Calculated results with some random noise added

ferroelectric orthorhombic hafnium(IV) oxide, pair made of a nitrogen dopant on an oxygen site and a titanium dopant on a hafnium site by approximate HSE06 -> binding energy (positive if they attract) (N_O(-1) + Ti_Hf(-2) → N_O–Ti_Hf(-3)) -0.61 eV
elemental silicon-I, pair made of a carbon substitutional and a sulfur substitutional by approximate HSE06 -> binding energy (positive if they attract) (between neutral defects) 1.59 eV